amorphous SiO<sub>2</sub>/HfO<sub>2</sub> interface with 10.9×10¹⁴ cations per cm² (50% Al, 50% Ti) added as an oxide layer; ML-DFT-r2SCAN (remark: a learned potential made the glass; this method failed a lab check; the HfO2 is largely crystalline); threshold-voltage change (ΔV<sub>TH</sub>) 0.081 V